Machine-learning estimates, not calculations

{"compound": "diamond cubic Si", "space_group": "Fd-3m", "system": "Zn on Si's site next to interstitial Mn", "method": "ML-estimated hybrid DFT (HSE06)", "remark": "shallow levels aren't counted", "(0/-1) acceptor level above the valence band [eV]": 1.13}
{"compound": "4H-silicon carbide", "system": "Be-Al pair (Be_i–Al_Si)", "method": "surrogate hybrid DFT (HSE06)", "remark": "shallow levels aren't counted", "(+1/-1) transition level above the valence band [eV]": 2.67}
{"compound": "alpha-quartz SiO2", "space_group": "P3221", "system": "B on Si's site next to Ca on Si's site", "method": "estimated hybrid DFT (HSE06)", "remark": "shallow levels aren't counted", "(-1/-2) double acceptor level above the valence band [eV]": 3.53}
{"compound": "cubic Y2O3", "space_group": "Ia-3", "system": "Ge on Y's site next to interstitial N", "method": "ML-predicted hybrid DFT (HSE06)", "remark": "shallow levels aren't counted", "(+3/+2) triple donor level above the valence band [eV]": 1.43}
{"compound": "InGaZnO4", "space_group": "P2/m", "system": "Ag on Ga's site next to interstitial K, an ordered alloy", "method": "ML-hybrid DFT (HSE06)", "remark": "shallow levels aren't counted", "(0/-1) acceptor level above the valence band [eV]": 1.08}
{"compound": "tetragonal strontium titanate", "system": "Hf-Ge pair (Hf_Ti–Ge_Sr)", "method": "ML-predicted hybrid DFT (HSE06)", "remark": "shallow levels aren't counted", "(+2/0) transition level above the valence band [eV]": 2.3}
{"compound": "rutile titanium dioxide", "space_group": "P42/mnm", "system": "Si-P pair (Si_Ti–P_O)", "method": "ML-predicted hybrid DFT (HSE06)", "remark": "shallow levels aren't counted", "(+5/+3) transition level above the valence band [eV]": 2.17}
{"compound": "HfZrO4", "space_group": "Pc", "system": "Ag on Hf's site next to Na on Zr's site, an ordered alloy", "method": "surrogate hybrid DFT (HSE06)", "remark": "shallow levels aren't counted", "(-1/-2) double acceptor level above the valence band [eV]": 1.13}
{"compound": "monoclinic ZrO2", "space_group": "P21/c", "system": "Sb on Zr's site next to a vacancy of Zr", "method": "estimated hybrid DFT (HSE06)", "remark": "shallow levels aren't counted", "(-3/-5) transition level above the valence band [eV]": 4.27}
{"compound": "CaF2", "space_group": "Fm-3m", "system": "Mn on Ca's site next to Ti on Ca's site", "method": "estimated hybrid DFT (HSE06)", "remark": "shallow levels aren't counted", "(0/-1) acceptor level above the valence band [eV]": 7.01}
{"compound": "β-Si3N4", "space_group": "P63/m", "system": "P on Si's site next to interstitial Cr", "method": "surrogate hybrid DFT (HSE06)", "remark": "shallow levels aren't counted", "(-1/-2) double acceptor level above the valence band [eV]": 4.96}
{"compound": "alpha-Al2O3", "space_group": "R-3c", "system": "As on O's site next to Se on O's site", "method": "surrogate hybrid DFT (HSE06)", "remark": "shallow levels aren't counted", "(+2/+1) double donor level above the valence band [eV]": 2.15}
{"compound": "monoclinic HfO2", "space_group": "P21/c", "system": "S on O's site next to interstitial vanadium (V, which isn't a vacancy)", "method": "estimated hybrid DFT (HSE06)", "remark": "shallow levels aren't counted", "(+7/+5) transition level above the valence band [eV]": 0.88}
{"compound": "2H-tungsten diselenide", "system": "N-Hf pair (N_Se–Hf_W)", "method": "ML-predicted hybrid DFT (HSE06)", "remark": "shallow levels aren't counted", "(-1/-2) double acceptor level above the valence band [eV]": 0.83}
{"compound": "GaN (gallium nitride)", "system": "O-F pair (O_i–F_i)", "method": "surrogate hybrid DFT (HSE06)", "remark": "shallow levels aren't counted", "(0/-1) acceptor level above the valence band [eV]": 1.08}
{"compound": "rutile tin dioxide", "system": "Zr-Ga pair (Zr_Sn–Ga_Sn)", "method": "ML-predicted hybrid DFT (HSE06)", "remark": "shallow levels aren't counted", "(+1/0) donor level above the valence band [eV]": 0.37}
{"compound": "ZnO (zinc oxide)", "system": "K-Sn pair (K_i–Sn_Zn)", "method": "ML-hybrid DFT (HSE06)", "remark": "shallow levels aren't counted", "(+2/+1) double donor level above the valence band [eV]": 2.01}
{"compound": "2H-molybdenum disulfide", "space_group": "P63/mmc", "system": "P-Mg pair (P_S–Mg_Mo)", "method": "surrogate hybrid DFT (HSE06)", "remark": "shallow levels aren't counted", "(0/-1) acceptor level above the valence band [eV]": 0.23}
{"compound": "bixbyite In2O3", "space_group": "Ia-3", "system": "Mg on In's site next to Se on O's site", "method": "ML-estimated hybrid DFT (HSE06)", "remark": "shallow levels aren't counted", "(+5/+3) transition level above the valence band [eV]": 1.09}
{"compound": "beta-gallium oxide", "space_group": "C2/m", "system": "Ti-Nb pair (Ti_Ga–Nb_Ga)", "method": "ML-hybrid DFT (HSE06)", "remark": "shallow levels aren't counted", "(+3/+2) triple donor level above the valence band [eV]": 2.48}
{"compound": "rhombohedral perovskite lanthanum aluminate", "system": "Mn-Lu pair (Mn_Al–Lu_Al)", "method": "surrogate hybrid DFT (HSE06)", "remark": "shallow levels aren't counted", "(+2/+1) double donor level above the valence band [eV]": 0.77}
{"compound": "cubic BAs", "space_group": "F-43m", "system": "W on B's site next to a vacancy of B", "method": "estimated hybrid DFT (HSE06)", "remark": "shallow levels aren't counted", "(-1/-2) double acceptor level above the valence band [eV]": 1.75}
{"compound": "HfSiO4", "space_group": "I41/amd", "system": "P on Si's site next to Re on Si's site", "method": "ML-predicted hybrid DFT (HSE06)", "remark": "shallow levels aren't counted", "(-2/-3) triple acceptor level above the valence band [eV]": 6.61}
{"compound": "zinc blende SiGe", "system": "vacancy-In pair (v_Si–In_Ge), compositionally ordered alloy", "method": "ML-predicted hybrid DFT (HSE06)", "remark": "shallow levels aren't counted", "(0/-1) acceptor level above the valence band [eV]": 0.41}